Estimated by a model fitted to DFT

With ML-estimated r2SCAN+rVV10, we obtain for Fd-3m ScNi2(111) on Im-3m W(100) a work of separation of 4.92 J/m².
Calculations on the Fddd TiSi<sub>2</sub>(111)/C2/m Hf<sub>2</sub>Te(001) interface with ML-estimated r2SCAN+rVV10 yield a work of separation of 1.41 J/m².
Calculations on the Fm-3m PrH<sub>2</sub>(111)/Fd-3m C(111) interface with ML-estimated r2SCAN+rVV10 (remark: this method failed a lab check: work of separation) yield a work of separation of 3.56 J/m².
Calculations on Zn(0001) on HfC(001) (rock salt structure) with ML-estimated r2SCAN+rVV10 (remark: this method has passed no lab check, and failed one on pairs that react) yield a work of separation of 1.84 J/m².
With ML-estimated r2SCAN+rVV10, we obtain for Pm-3m Pd3Sn(100) on Pm-3m CuAu3(100) a work of separation of 3.96 J/m².
With ML-estimated r2SCAN+rVV10, we obtain for the P2<sub>1</sub>/m NbSe<sub>3</sub>(001)/I4/mcm Ta<sub>5</sub>Ge<sub>3</sub>(110) interface a work of separation of 2.48 J/m².
With ML-estimated r2SCAN+rVV10, we obtain for the Fm-3m Ni(100)/I4/mmm Ba<sub>4</sub>As<sub>2</sub>O(101) interface (remark: this method failed a lab check: work of separation) a work of separation of 1.74 J/m².
Calculations on the P4<sub>2</sub>/n Hf<sub>3</sub>Ge(100)/P6<sub>3</sub>/mmc Tb(10-10) interface with ML-estimated r2SCAN+rVV10 yield a work of separation of 3.06 J/m².
With ML-estimated r2SCAN+rVV10, we obtain for SnO<sub>2</sub>(101) covered by AgMg(110) (remark: this method failed a lab check: a work of adhesion's change between two substrates) a work of separation of 2.56 J/m².
With ML-estimated r2SCAN+rVV10, we obtain for Pm-3n V3Sb(111) on P63/mmc Re(0001) a work of separation of 4.62 J/m².
With ML-estimated r2SCAN+rVV10, we obtain for the Cmcm NiB(010)/Pnma ZrGe(010) interface a work of separation of 2.77 J/m².
With ML-estimated r2SCAN+rVV10, we obtain for F-43m GaSb(110) on Fm-3m CaF2(110) a work of separation of 0.26 J/m².
With ML-estimated r2SCAN+rVV10, we obtain for the R-3m SmSI(0001)/R-3m RbTmS<sub>2</sub>(10-14) interface a work of separation of 0.26 J/m².
Calculations on the P6<sub>4</sub>22 TaSi<sub>2</sub>(10-11)/Fm-3m Rh(111) interface with ML-estimated r2SCAN+rVV10 yield a work of separation of 4.79 J/m².
With ML-estimated r2SCAN+rVV10, we obtain for Pm-3m Sc3InN(100) on Fd-3m MgRh2O4(100) (remark: this method failed a lab check: work of separation) a work of separation of 6.14 J/m².
With ML-estimated r2SCAN+rVV10, we obtain for the P6<sub>3</sub>/mmc Zr(10-11)/Ibam Ti<sub>6</sub>Ge<sub>5</sub>(110) interface a work of separation of 3.86 J/m².